formula, space group, case, theory, remark, result
NaRbSO₄, #14, -, ML-DFT-HSE06, -, estimated band-gap energy 6.97 eV
"Ca₀.₅Ba₀.₅SnO₃/La₀.₅Bi₀.₅Al₀.₅Ga₀.₅O₃ heterostructure, pseudomorphic on Ba₀.₅Pb₀.₅TiO₃(001)", -, -, an ML model of a dielectric-dependent hybrid+SOC, this method failed a lab check, valence band discontinuity ΔEv (positive if higher in Ba₀.₅Ca₀.₅SnO₃) -1.24 eV
Fm3̄m sodium sulfide (111)/R3̄m AgScO₂(011̄2), -, -, ML-r2SCAN+rVV10 with HSE06 band edges, -, valence band discontinuity ΔEv (positive if higher in Na₂S) 0.23 eV
Au₆Fe₁₀Nb₂SmBa₈, #166, -, ML-DFT-r2SCAN, -, heat of formation -0.07 eV per atom
HgP₂ (mercury phosphide), #141, (112) face, ML-r2SCAN+rVV10, -, workfunction 4.89 eV
Ba in the Ta matrix (T = 600 K), -, -, ML-DFT-r2SCAN, -, ΔG_seg at grain boundaries -1.69 eV
KAlF6, R-3, -, ML-r2SCAN and HSE06, -, ion-clamped dielectric constant 1.93
Ba₃Bi₃Au₃O (barium bismuth gold oxide), #186, -, ML-DFT-r2SCAN, -, estimated band-gap energy 0.00 eV
Pd₂Te (palladium telluride), #15, (310) face, ML-DFT-r2SCAN, -, workfunction 4.77 eV
diyttrium trisulfide (Y₂S₃), #12, (101̄) face, ML-DFT-r2SCAN, -, ionization energy 5.91 eV
MgTcF₆ (magnesium technetium fluoride), #148, -, ML-DFT-r2SCAN, -, static relative permittivity 4.95
AgLaSe2, R-3m, -, ML-r2SCAN+rVV10, -, me* 0.82 mₑ
Ga₂AsP(001)/Ti₄P₃ interface, -, -, ML-r2SCAN with HSE06 band edges, this method failed a lab check, n-type Schottky barrier height 1.06 eV
BaLaAs2, Cmcm, (010) surface, ML-RPBE, -, E_ads(H) from RPBE -0.11 eV
ML zirconium nitride chloride supported on platinum(111), -, -, ML-r2SCAN+rVV10 with HSE06 band edges, this method failed a lab check, n-type Schottky barrier height 0.64 eV
bilayer MnF4, -, -, ML-r2SCAN+rVV10, this method failed a lab check, work of separation W_sep 0.275 J/m2
Pm3̄m ZrIr₃(111) on top of P6̄m2 tungsten carbide (101̄0), -, -, ML-r2SCAN+rVV10, this method failed a lab check, W_sep 5.51 J/m2
Ni2GeSn, R32, -, ML-DFT-r2SCAN, -, estimated band-gap energy 0.00 eV
"a-Se-S-Sb-Ge (19 at.% S, 12 at.% Sb and 2 at.% Ge, balance Se)", -, -, ML-r2SCAN+D3, a learned potential made the glass, E_form 0.02 eV per atom
CoGaTaS5, R3m, -, ML-r2SCAN+rVV10, -, estimated band-gap energy 0.00 eV
molybdenum (Mo), -, platinum dissolved at low concentration, ML-DFT-r2SCAN, -, heat of solution with respect to the pure elemental solute 0.33 eV
SrCd4O5, C2/m, -, ML-r2SCANh, -, static relative permittivity 18.6
TiSnF₆ (titanium tin fluoride), #9, -, ML-DFT-r2SCAN, without LO-TO splitting, top zone-centre optical mode 663 1/cm
NaY₁₄Ga₃O₁₂ (sodium yttrium gallium oxide), #8, (103̄) face, ML-DFT-r2SCAN, -, surface energy 0.98 J/m2